Q: What does ML-r2SCAN+rVV10 with HSE06 band edges give for selenium on the zinc site (SeZn) in ordered Mg0.5Zn0.5Se (R3m, rhombohedral) (growth conditions giving the lowest defect formation energy) (remark: further charges may be stable)?
A: The formation energy for EF in the middle of the band gap is 1.7 eV.

Q: What does ML-r2SCAN+U+rVV10 give for AgCl6Cu2Rb2 (C2/m, monoclinic)?
A: The predicted VBM–CBM gap is 0.0 eV.

Q: What does ML-r2SCAN meta-GGA give for C2FeGaHf4 (R3m, rhombohedral)?
A: The compression modulus is 151 GPa.

Q: What does an ML model of a dielectric-dependent hybrid + spin-orbit coupling give for the interface of BiInO3 with Ba0.5Pb0.5TiO3, strained to LaLu0.75Y0.25O3 (001) (remark: this method failed a lab check)?
A: The conduction band lineup (Ba0.5Pb0.5TiO3 measured from BiInO3) is -0.8 eV.

Q: What does ML-r2SCAN+rVV10 give for amorphous Hf72Al24Zr4 oxide (remark: a learned potential made the glass)?
A: The mass per unit volume is 8.2 g/cc.

Q: What does ML-r2SCAN+rVV10 give for InKP2 (P21, monoclinic)?
A: The compression modulus is 33 GPa.

Task: estimate the ML-r2SCAN+rVV10 result for Ta13.1Al11.3Zr7.6Sr4.4O52.2N11.4 glass (remark: a learned potential made the glass).
Answer: formation energy per atom (E_form) -2.9 eV per atom

Q: What does ML-r2SCAN meta-GGA give for the (10-10) face of Al3Cu3La2Pt6Zn (P63/mmc, hexagonal)?
A: The electron work function is 3.9 eV.

Task: estimate the ML-r2SCAN meta-GGA result for Ca2RuSi (Amm2, orthorhombic).
Answer: formation energy from the elements -0.4 eV per atom

Q: What does ML-r2SCAN+rVV10 give for Nb (100)/SrZnF4 (001) (remark: this method failed a lab check)?
A: The work of separation W_sep is 1.5 J m-2.

Q: What does ML-HSE06 hybrid DFT give for the (01-11) face of ordered Ge0.5Si0.5O2 (P3121, trigonal) (from the bulk band edges)?
A: The ionization potential is 9.6 eV.

Task: estimate the ML model of a dielectric-dependent hybrid + spin-orbit coupling result for CaSnO3/Ba0.5Sr0.5Hf0.25Ti0.75O3 on YLuO3(001) (remark: this method failed a lab check).
Answer: valence band lineup (CaSnO3 measured from Ba0.5Sr0.5Hf0.25Ti0.75O3) -0.9 eV

Q: What does ML-HSE06 + spin-orbit coupling give for the interface of InPSb (Sb content 12.5%) with GaAs0.8125P0.125Sb0.0625, strained to GaAs (001) (remark: this method failed a lab check)?
A: The valence band lineup (InP0.875Sb0.125 measured from GaAs0.8125P0.125Sb0.0625) is 0.1 eV.

Q: What does ML-r2SCAN meta-GGA give for an YPb3/Si (110) Schottky junction?
A: The interface energy per unit area is 0.5 J m-2.

Task: estimate the ML-r2SCAN meta-GGA result for RhSe2 (Pa-3, cubic).
Answer: electrical resistivity at 300 K 82 μΩ-cm

Q: What does ML-r2SCAN meta-GGA give for Ag3Ni2O6Ta (C2/m, monoclinic)?
A: The effective mass (holes) is 2.1 m₀.